According to ML-r2SCAN+rVV10 with HSE06 band edges, the cubic LaMg(111)/orthorhombic PbBr2(100) contact, lattice match 4 (remark: this method failed a lab check) has an Ec − EF at the interface of 0.72 eV. According to ML-r2SCAN+rVV10 with HSE06 band edges, P4/nmm Ta2Se(001) on Fm-3m Mg2Ge(111) (remark: this method failed a lab check) has an Ec − EF at the interface of 0.35 eV. According to ML-r2SCAN+rVV10 with HSE06 band edges, the cubic TiC(100)/tetragonal Sr4As2O(001) contact (remark: this method failed a lab check) has an Ec − EF at the interface of 1.13 eV. According to ML-r2SCAN+rVV10 with HSE06 band edges, the fcc Pb(100)/β-BaO2H2(10-1) contact (remark: this method failed a lab check) has an Ec − EF at the interface of 3.04 eV. According to ML-r2SCAN+rVV10 with HSE06 band edges, the cubic ScSe(100)/trigonal HfS2(0001) contact (remark: this method failed a lab check) has an Ec − EF at the interface of 0.20 eV. At the ML-r2SCAN+rVV10 with HSE06 band edges level, the orthorhombic RuB2(100)/orthorhombic Si2CN4(100) contact (remark: this method failed a lab check) shows an Ec − EF at the interface of 3.27 eV. According to ML-r2SCAN+rVV10 with HSE06 band edges, the CsCl-type TmTl(100)/monoclinic ZrO2(110) contact (remark: this method failed a lab check; 4f levels left out) has an Ec − EF at the interface of 0.53 eV. At the ML-r2SCAN+rVV10 with HSE06 band edges level, the rutile IrO2(110)/cubic SrTiO3(110) contact (remark: this method failed a lab check) shows an Ec − EF at the interface of 1.08 eV. At the ML-r2SCAN+rVV10 with HSE06 band edges level, the CsCl-type TmTl(111)/hexagonal MoSe2(0001) contact (remark: this method failed a lab check; 4f levels left out) shows an Ec − EF at the interface of 0.47 eV. At the ML-r2SCAN+rVV10 with HSE06 band edges level, I4/m Ta4N5(001) on Pbca PdS2(001) (remark: this method failed a lab check) shows an Ec − EF at the interface of 0.25 eV. At the ML-r2SCAN+rVV10 with HSE06 band edges level, the L12 NbIr3(100)/cubic CdS(110) contact (remark: this method failed a lab check) shows an Ec − EF at the interface of -0.03 eV. According to ML-r2SCAN+rVV10 with HSE06 band edges, the monoclinic CuAl(11-2)/cubic KHgF3(100) contact (remark: this method failed a lab check) has an Ec − EF at the interface of -0.08 eV. At the ML-r2SCAN+rVV10 with HSE06 band edges level, the orthorhombic LaRh(111)/hexagonal BaAgSb(0001) contact (remark: this method failed a lab check) shows an Ec − EF at the interface of 0.48 eV. According to ML-r2SCAN+rVV10 with HSE06 band edges, the orthorhombic Mo2C(010)/tetragonal CuGaSe2(101) contact (remark: this method failed a lab check) has an Ec − EF at the interface of 0.54 eV. At the ML-r2SCAN+rVV10 with HSE06 band edges level, the cubic ScAl3(100)/cubic ScN(100) contact (remark: this method failed a lab check) shows an Ec − EF at the interface of -0.08 eV. According to ML-r2SCAN+rVV10 with HSE06 band edges, the fcc Pd(111)/tetragonal HgCdTe2(100) [zincblende (110)] contact (remark: this method failed a lab check) has an Ec − EF at the interface of -0.31 eV. According to ML-r2SCAN+rVV10 with HSE06 band edges, the tetragonal CuAl2(101)/tetragonal ZnGeP2(110) contact (remark: this method failed a lab check) has an Ec − EF at the interface of 1.01 eV. According to ML-r2SCAN+rVV10 with HSE06 band edges, the cubic Nb3Ge(111)/rhombohedral BaSnF6(11-20) contact (remark: this method failed a lab check) has an Ec − EF at the interface of 0.72 eV. According to ML-r2SCAN+rVV10 with HSE06 band edges, the rhombohedral NiS(10-11)/PbFCl-type LaSF(001) contact (remark: this method failed a lab check) has an Ec − EF at the interface of 0.25 eV. At the ML-r2SCAN+rVV10 with HSE06 band edges level, the fcc Au(111)/trigonal BaMg2Sb2(10-11) contact, lattice match 2 (remark: this method failed a lab check) shows an Ec − EF at the interface of 0.63 eV. According to ML-r2SCAN+rVV10 with HSE06 band edges, the orthorhombic Mo2C(010)/scheelite-type CaZnF4(112) contact (remark: this method failed a lab check) has an Ec − EF at the interface of 1.87 eV. According to ML-r2SCAN+rVV10 with HSE06 band edges, I4/mmm In(101) on Pm-3m CsCl(110) (remark: this method failed a lab check) has an Ec − EF at the interface of 2.84 eV. At the ML-r2SCAN+rVV10 with HSE06 band edges level, the hexagonal Cr2AlC(0001)/palmierite-type Ba3V2O8(0001) contact (remark: this method failed a lab check) shows an Ec − EF at the interface of 0.74 eV. According to ML-r2SCAN+rVV10 with HSE06 band edges, the cubic YH2(111)/rhombohedral LiNbO3(11-20) contact (remark: this method failed a lab check) has an Ec − EF at the interface of 0.43 eV. At the ML-r2SCAN+rVV10 with HSE06 band edges level, the AlB2-type YSi2(11-20)/cubic RbCl(100) contact (remark: this method failed a lab check) shows an Ec − EF at the interface of 1.80 eV. At the ML-r2SCAN+rVV10 with HSE06 band edges level, the pyrite-type CuS2(100)/trigonal Ge2Sb2Te5(0001) contact (remark: this method failed a lab check) shows an Ec − EF at the interface of 0.45 eV. At the ML-r2SCAN+rVV10 with HSE06 band edges level, the fcc Ni(111)/hexagonal MoTe2(0001) contact (remark: this method failed a lab check) shows an Ec − EF at the interface of 0.42 eV. At the ML-r2SCAN+rVV10 with HSE06 band edges level, the α-Al(111)/wurtz-stannite AgCd2GaS4(100) contact, lattice match 2 (remark: this method failed a lab check) shows an Ec − EF at the interface of 0.41 eV. At the ML-r2SCAN+rVV10 with HSE06 band edges level, the cubic CoSi(100)/tetragonal ZrO2(001) contact (remark: this method failed a lab check) shows an Ec − EF at the interface of 1.25 eV. At the ML-r2SCAN+rVV10 with HSE06 band edges level, the hexagonal Zr(10-10)/monoclinic Bi2Se3O10(110) contact (remark: this method failed a lab check) shows an Ec − EF at the interface of 1.25 eV. At the ML-r2SCAN+rVV10 with HSE06 band edges level, P6/mmm LaZn5(10-10) on P-4m2 AlInAs2(100) [zincblende (110)] (remark: this method failed a lab check) shows an Ec − EF at the interface of 0.55 eV. At the ML-r2SCAN+rVV10 with HSE06 band edges level, the cubic ZrB12(111)/tetragonal Cu2ZnGeSe4(101) contact (remark: this method failed a lab check) shows an Ec − EF at the interface of 0.16 eV.